Values estimated by a neural network for materials that may not exist

When an amorphous SiO₂–HfO₂ dielectric stack incorporating a layer of B–Ho–O with cation fractions of 50% B and 50% Ho is calculated with ML-DFT (r2SCAN) (remark: a learned potential made the glass; this method failed a lab check; the HfO2 is largely crystalline), the change in threshold voltage is -0.237 V.

When La₃SnO₆ (R3̄) is calculated with ML-DFT (r2SCAN), the effective mass of holes is 7.4 m_e.

We ran ML-hybrid DFT (HSE06) on Sr₁₂YCu₁₂Sc₁₁Se₃₆ (C2/m) and found that its high-frequency dielectric constant ε∞ is 7.11.

When a substitutional Si impurity at the Sc site in Ba₃Sc₂P₄ (I4₁/acd) is calculated with ML-r2SCAN with HSE06 band edges (remark: further charges may be stable), the (0/-) acceptor level above the valence band is 1.61 eV.

We ran an ML model of a learned potential on amorphous Ge₀.₆₄As₀.₃₆ and found that its mass per unit volume is 4.88 g/cm^3.

When Rb₄Sm₄Al₃GaH₂₈ (P1) is calculated with ML-hybrid DFT (HSE06) (remark: 4f levels left out), the estimated E_gap is 3.41 eV.

When amorphous W₀.₇₉Ca₀.₂₁ is calculated with ML-DFT (r2SCAN) (remark: a learned potential made the glass), the density (d) is 12.06 g/cm^3.

When amorphous Si39P28Ti20Te13 oxide is calculated with ML-DFT (r2SCAN) (remark: a learned potential made the glass), the DC dielectric constant is 7.8.

We ran ML-r2SCAN+rVV10 on NiAl(110) on a LiTaO₃(101̄0) (lithium niobate type) substrate (remark: this method failed a lab check) and found that its separation work is 1.04 J/m2.

When Cd0.5Mg0.5Se0.375Te0.625/Hg0.1875Cd0.8125Se on CdSe0.6875Te0.3125(001) is calculated with ML-HSE06 with spin–orbit coupling (remark: this method failed a lab check), the conduction-band edge of Hg₀.₁₈₇₅Cd₀.₈₁₂₅Se above that of Cd₀.₅Mg₀.₅Se₀.₃₇₅Te₀.₆₂₅ is -1.08 eV.

When GaAgZnSn (P3̄m1) is calculated with ML-DFT (r2SCAN), the plasma energy is 7.28 eV.

When BaLaScZrO₆ (P2₁/m) is calculated with ML-hybrid DFT (HSE06), the estimated E_gap is 5.23 eV.